Q: What does ML-r2SCAN with HSE06 band edges give for Mn on Mg's site in CuMg2AlSe4 (I-42m) (remark: further charges may be stable)?
A: The (+/0) charge transition level above the VBM is 0.19 eV.

Task: estimate the ML model of the study of adsorption in HSE06 (starting from r2SCAN's structures) result for GaCr$_3$Al$_2$B$_3$ (100) (Pm).
Answer: hybrid-DFT (HSE06) adsorption energy for *H -0.69 eV

Q: What does an ML model of the study of adsorption in HSE06 (starting from r2SCAN's structures) give for Pt$_{15}$Sr$_3$Ba$_{35}$O$_2$ (110) (Ama2)?
A: The hybrid-DFT (HSE06) adsorption energy for *H is -0.66 eV.

Task: estimate the ML-DFT-r2SCAN result for amorphous N51Ga43H6 at 2.869 g/cm³ (remark: a learned potential made the glass).
Answer: zero-frequency dielectric constant 11.5

Q: What does ML-r2SCAN on a learned potential's paths give for F$_{\mathrm{i}}$ migration in yttrium(III) fluoride (Pnma) (ion charge: -1, path: the easiest)?
A: The migration barrier is 0.11 eV.

Task: estimate the ML-DFT-PBEsol result for Cu8Ni21Pd3Rh32 (I4mm).
Answer: resistivity ρ at 300 K 14.0 uOhm cm

Task: estimate the ML-r2SCAN with HSE06 band edges result for Ni on In's site in RaIn2O4 (Fd-3m) (remark: further charges may be stable).
Answer: (+/0) charge transition level above the VBM 1.39 eV

Q: What does ML-DFT-r2SCAN give for Sr$_2$GeRhO$_6$ (P2$_1$/c) (remark: without LO-TO splitting)?
A: The top zone-centre optical mode is 746 cm^-1.